Machine-learning estimates, not calculations

{"compound": "ferroelectric orthorhombic hafnium oxide", "system": "carbon-copper pair (C_Hf–Cuᵢ)", "method": "surrogate hybrid DFT (HSE06)", "binding energy of the complex for C_Hf (q = -3) + Cuᵢ (q = -1) ⇌ (C_Hf–Cuᵢ) (q = -4) (positive if bound) [eV]": 2.91}
{"compound": "theta-Al2O3", "space_group": "C2/m", "system": "As on O's site next to Hf on Al's site", "method": "ML-predicted hybrid DFT (HSE06)", "remark": "shallow levels aren't counted", "E_CBM - E(3+/2+) [eV]": 5.79}
{"compound": "4H-silicon carbide", "system": "V_C-mediated Cu_C diffusion, 2+ charge state", "method": "ML-hybrid DFT (HSE06)", "migration barrier [eV]": 4.42}